Estimated by a model fitted to DFT

1. wurtzite AlN in P63mc, no. 186, Li in an interstitial position adjacent to Ni in an interstitial position (Li_i–Ni_i): surrogate HSE06 binding energy (positive if they attract) (Li_i(+1) + Ni_i(0) → Li_i–Ni_i(+1)) 0.29 eV
2. monoclinic HfO2 in P21/c, Mg on Hf's site next to Te on O's site: estimated HSE06 binding energy (positive if they attract) (Mg_Hf(-2) + Te_O(+2) → Mg_Hf–Te_O(0)) 2.59 eV
3. wurtzite BeO, Ge dopant on a Be site adjacent to an O vacancy (Ge_Be–V_O): estimated HSE06 binding energy (positive if they attract) (Ge_Be(+2) + v_O(0) → Ge_Be–v_O(+2)) 3.18 eV
4. monoclinic Ga2O3, Cl dopant on an O site adjacent to a P dopant on an O site (Cl_O–P_O): surrogate HSE06 binding energy (positive if they attract) (Cl_O(+1) + P_O(-1) → Cl_O–P_O(0)) 0.5 eV
5. monoclinic ZrO2 in P21/c, no. 14, Mg dopant on a Zr site adjacent to K in an interstitial position (Mg_Zr–K_i): ML-estimated HSE06 binding energy (positive if they attract) (between neutral defects) 4.29 eV
6. α-quartz SiO2, Si vacancy adjacent to F in an interstitial position (V_Si–F_i): ML-estimated HSE06 binding energy (positive if they attract) (between neutral defects) 2.23 eV
7. diamond cubic Si in Fd-3m, no. 227, Cu in an interstitial position adjacent to O in an interstitial position (Cu_i–O_i): ML-estimated HSE06 binding energy (positive if they attract) (Fermi level at the valence band's top) 0.28 eV
8. zinc-blende Si0.5Ge0.5, In dopant on a Ge site adjacent to a Ge vacancy (In_Ge–V_Ge), long-range-ordered alloy: ML-predicted HSE06 binding energy (positive if they attract) (In_Ge(-1) + v_Ge(0) → In_Ge–v_Ge(-1)) 0.64 eV
9. zinc-blende SiC, P dopant on a Si site adjacent to Li in an interstitial position (P_Si–Li_i): surrogate HSE06 binding energy (positive if they attract) (P_Si(+1) + Li_i(+1) → P_Si–Li_i(+2)) -0.53 eV
10. wurtzite GaN in P63mc, W on Ga's site next to interstitial Li: ML-estimated HSE06 binding energy (positive if they attract) (W_Ga(+2) + Li_i(+1) → W_Ga–Li_i(+3)) -0.83 eV
11. zinc-blende GaAs in F-43m, Cu on Ga's site next to Mg on Ga's site: surrogate HSE06 binding energy (positive if they attract) (between neutral defects) 0.16 eV
12. sapphire (Al2O3), O vacancy adjacent to Fe in an interstitial position (V_O–Fe_i): ML-predicted HSE06 binding energy (positive if they attract) (v_O(+2) + Fe_i(+3) → v_O–Fe_i(+5)) -1.72 eV
13. cubic BN in F-43m, no. 216, F dopant on a N site adjacent to H in an interstitial position (F_N–H_i): ML-predicted HSE06 binding energy (positive if they attract) (between neutral defects) 3.01 eV
14. zinc-blende GaSb in F-43m, interstitial Be next to interstitial K: ML-estimated HSE06 binding energy (positive if they attract) (Be_i(+2) + K_i(+1) → Be_i–K_i(+3)) -0.36 eV
15. monoclinic ordered Hf0.5Zr0.5O2 in Pc, no. 7, Fe dopant on a Zr site adjacent to an O vacancy (Fe_Zr–V_O), long-range-ordered alloy: ML-predicted HSE06 binding energy (positive if they attract) (Fe_Zr(0) + v_O(+2) → Fe_Zr–v_O(+2)) 0.69 eV
16. cubic BAs in F-43m, As on B's site next to a vacancy of As: ML-estimated HSE06 binding energy (positive if they attract) (As_B(+1) + v_As(-1) → As_B–v_As(0)) 3.17 eV